Sr2Cu4AlGe3 (P-4m2, tetragonal); ML-DFT-r2SCAN; plasmonic quality factor −ε1/ε2 at 633 nm: 0.66